Output of a DFT surrogate for possibly hypothetical materials (not calculations)

We ran ML-r2SCAN+rVV10 on non-crystalline B10C71S19 (mass density 1.640 g cm⁻³) (remark: a learned potential made the glass) and found that its ΔE_f is 0.37 eV atom⁻¹.

When non-crystalline Hf0.49P0.35Ta0.16O2.255 is calculated with ML-r2SCAN+rVV10 (remark: a learned potential made the glass), the ΔE_f is -3.14 eV atom⁻¹.

We ran ML-r2SCAN+rVV10 on non-crystalline Ge25S16Sb59 (remark: a learned potential made the glass) and found that its ΔE_f is 0.07 eV atom⁻¹.

We ran ML-DFT (r2SCAN) on a-Co85P6Si9 (remark: a learned potential made the glass) and found that its ΔE_f is -0.02 eV atom⁻¹.

We ran ML-r2SCAN+rVV10 on non-crystalline H4In81W15 (mass density 2.435 g cm⁻³) (remark: a learned potential made the glass) and found that its ΔE_f is 0.24 eV atom⁻¹.

We ran ML-DFT (r2SCAN) on a-Co68P3Zr29 (remark: a learned potential made the glass) and found that its ΔE_f is -0.13 eV atom⁻¹.

We ran ML-r2SCAN+rVV10 on amorphous Zn43In38Te19 oxide (remark: a learned potential made the glass) and found that its ΔE_f is -1.64 eV atom⁻¹.

We ran ML-r2SCAN+rVV10 on non-crystalline Al0.51Si0.49O1.745 (remark: a learned potential made the glass) and found that its ΔE_f is -3.05 eV atom⁻¹.

When non-crystalline As29Sb44Te27 is calculated with ML-r2SCAN+rVV10 (remark: a learned potential made the glass), the ΔE_f is 0.08 eV atom⁻¹.

We ran ML-DFT (r2SCAN) on amorphous W67Ir27Pt6 (remark: a learned potential made the glass) and found that its ΔE_f is 0.16 eV atom⁻¹.

We ran ML-r2SCAN+rVV10 on non-crystalline Ge64S33Se3 (remark: a learned potential made the glass) and found that its ΔE_f is -0.04 eV atom⁻¹.

We ran ML-r2SCAN+rVV10 on non-crystalline P7Te93 (remark: a learned potential made the glass) and found that its ΔE_f is 0.15 eV atom⁻¹.

We ran ML-r2SCAN+rVV10 on non-crystalline Nb59Se24Te17 (remark: a learned potential made the glass) and found that its ΔE_f is -0.39 eV atom⁻¹.

When a-Ge26Zn74 is calculated with ML-r2SCAN+rVV10 (remark: a learned potential made the glass), the ΔE_f is 0.15 eV atom⁻¹.

When non-crystalline Si0.62B0.27Ba0.11OxNy (N/(N+O) = 0.3) is calculated with ML-r2SCAN+rVV10 (remark: a learned potential made the glass), the ΔE_f is -2.30 eV atom⁻¹.

When non-crystalline Zn0.38Sn0.32Ge0.16W0.14O1.76 is calculated with ML-r2SCAN+rVV10 (remark: a learned potential made the glass), the ΔE_f is -1.79 eV atom⁻¹.

We ran ML-r2SCAN+rVV10 on non-crystalline Y0.79Al0.13Ca0.08OxNy (N/(N+O) = 0.06) (remark: a learned potential made the glass) and found that its ΔE_f is -3.56 eV atom⁻¹.

We ran ML-r2SCAN+rVV10 on amorphous Co53La30Zr17 oxynitride with 41% N (remark: a learned potential made the glass) and found that its ΔE_f is -2.01 eV atom⁻¹.

When non-crystalline Ga0.64Zn0.36O1.32 is calculated with ML-r2SCAN+rVV10 (remark: a learned potential made the glass), the ΔE_f is -1.86 eV atom⁻¹.

When a-B14Si10W76 is calculated with ML-DFT (r2SCAN) (remark: a learned potential made the glass), the ΔE_f is 0.20 eV atom⁻¹.

We ran ML-r2SCAN+rVV10 on amorphous Zr60Mo40 oxide (remark: a learned potential made the glass) and found that its ΔE_f is -3.05 eV atom⁻¹.

We ran ML-r2SCAN+rVV10 on amorphous Zr35Ti28Y21Lu16 oxide (remark: a learned potential made the glass) and found that its ΔE_f is -3.66 eV atom⁻¹.

We ran ML-r2SCAN+rVV10 on non-crystalline Ag16Ge32P8Te44 (remark: a learned potential made the glass) and found that its ΔE_f is 0.07 eV atom⁻¹.

When amorphous Ta73B17Si10 oxide is calculated with ML-r2SCAN+rVV10 (remark: a learned potential made the glass), the ΔE_f is -2.93 eV atom⁻¹.